Estimated by a model fitted to DFT

According to estimated HSE06, the (H_i–Cd_Hf) defect complex in ferroelectric orthorhombic hafnium oxide (remark: shallow levels aren't counted) has a (0/-1) acceptor level above the valence band of 0.96 eV.
According to ML-predicted HSE06, the (O_i–Sb_C) defect complex in 4H-silicon carbide (remark: shallow levels aren't counted) has a (+3/+1) transition level above the valence band of 0.21 eV.